Approximate values from a learned model for real and hypothetical materials (not first-principles results).

ML-r2SCAN+rVV10 gives cubic ZnAl2O4 (110) deposited on monoclinic Cu2GeSe3 (010) (remark: this method failed a lab check) a work of separation W_sep of 1.08 J m-2. ML-r²SCAN predicts that BaMgHf2O6 (Pmc21) has a predicted bandgap energy of 4.60 eV. ML-r²SCAN gives a NaCu2TaS4(001) slab (P-42m, No. 111) an ionization energy of 3.65 eV. ML-r²SCAN predicts that a Ta3B(11-21) slab (P6322, No. 182) has a surface energy σ of 2.99 J m-2. ML-r2SCAN+rVV10 predicts that a-Ti–Ta–Zr–O (17.3 at.% Ti, 7.7 at.% Ta, 7.1 at.% Zr and 67.9 at.% O) (remark: a learned potential made the glass) has a density (d) of 5.43 g/cm³. ML-r²SCAN predicts that Mg5CrRh6 (Immm, No. 71) has a ΔHf of -0.43 eV per atom. ML-HSE predicts that a C13H14Br2Ru2Sr(001) slab (P21/m, No. 11) (from the bulk band edges) has an ionization energy of 5.75 eV. ML-r²SCAN predicts that K2Ta3VO11 (P1, No. 1) has a rigidity modulus of 69 GPa. ML-r²SCAN predicts that the (010) surface of CaSnN2 (Pna21) has an ionization energy of 4.14 eV. ML-r²SCAN predicts that MgNiRh2C (P4/mmm) has a ΔHf of -0.23 eV per atom. ML-r2SCAN+rVV10 gives 1L-HfSe2 contacted by IrTe2 a rigid work of separation of 0.28 J m-2. ML-HSE gives a Te-for-Sb substitution in Mg2GaSbN4 (Pmn21, No. 31) (remark: further charges may be stable) a donor level (+1/0) above Ev of 2.59 eV. an ML model of the study of a defect (r2SCAN, against HSE06's band edges) predicts that Ba on the Mg site in BaMg6Si2As2 (I4/mmm, No. 139) (remark: further charges may be stable) has a defect formation energy E_f (EF at midgap, most favorable chemical potentials) of 1.83 eV. ML-GGA-PBEsol gives a Sr2BN(100) slab (C2/m, No. 12) a work function φ of 2.93 eV. ML-r²SCAN predicts that a Ti2Rh4SnSi(211) slab (P4/mmm, No. 123) has a surface energy σ of 1.62 J m-2. ML-HSE gives a Gd-for-Na substitution in Na2CeNpN4 (P2/m, No. 10) (remark: further charges may be stable; 4f levels left out) an acceptor level (0/-1) above Ev of 2.10 eV.